Estimated by a model fitted to DFT

ThOS(001) on SnO(001) by ML-estimated r2SCAN+rVV10 => work of separation 0.68 J m⁻²
TiB2(10-12) on Ti(10-11) by ML-estimated r2SCAN+rVV10 => work of separation 5.66 J m⁻²
Ag(100) on BaPd(111) by ML-estimated r2SCAN+rVV10 => work of separation 1.5 J m⁻²
Pt2B(0001) on MgO(100) by ML-estimated r2SCAN+rVV10 (remark: this method failed a lab check: work of separation) => work of separation 1.09 J m⁻²